amorphous Ge8S42Si10Te40 by ML-r2SCAN+D3 (remark: a learned potential made the glass) => formation energy -0.2 eV/atom
amorphous Si0.74Sr0.23Ta0.03O1.785 by an ML model of a learned potential => density 3.0 g/cm³
Sr2Ca2S5 in P21/c, monoclinic, S vacancy defect (Vac_S) by ML-DD-RSH-CAM (remark: further charges may be stable) => transition level above valence band (+1/0) 1.2 eV
amorphous Si0.73Ta0.14Al0.13OxNy (N/(N+O) = 0.21) by an ML model of a learned potential => density 3.3 g/cm³
In3Ba/a-SiO2 interface by ML-DFT-r2SCAN (remark: a learned potential made the glass; this method failed a lab check) => effective work function 3.0 eV
La4Al2O9 in P21/c, monoclinic, Mg-for-Al substitution (Mg_Al) by ML-DD-RSH-CAM (remark: further charges may be stable) => transition level above valence band (0/-1) 2.0 eV
Li3TaO4 in C2/c, monoclinic, F-for-O substitution (F_O), under the most favorable growth conditions for the defect by ML-r2SCAN with HSE06 band edges (remark: further charges may be stable) => formation energy with Fermi level in mid gap -0.4 eV
AgCrF7(010) slab in Pnma, orthorhombic, from the bulk band edges by ML-DFT-r2SCAN => ionization potential 8.6 eV
amorphous Sb87La13 oxide by an ML model of a learned potential => density 4.7 g/cm³
Ra8Ta3NbBi4O24 in C2/m, (111) surface, from the bulk band edges by ML-DFT-HSE06 => ionization potential 4.2 eV
Al2Sn3Ge4Pd9 in P1, triclinic by ML-DFT-r2SCAN => bulk modulus 121 GPa
CuIr2S4 in Fd-3m, (111) surface by ML-r2SCAN+rVV10 => work function 5.0 eV
amorphous As4Se54Te42 by ML-DFT-r2SCAN (remark: a learned potential made the glass) => static dielectric constant 22
Rh(001)–Ta-terminated TaN(10−12) (tungsten carbide type) interface by ML-r2SCAN+rVV10 (remark: this method failed a lab check) => work of separation 5.5 J/m²
TiPbO3 in C2/c, monoclinic by ML-DFT-r2SCAN => formation energy -2.5 eV per atom
Au2Pb/diamond(110) contact by ML-r2SCAN with HSE06 band edges (remark: this method failed a lab check) => electron barrier 3.8 eV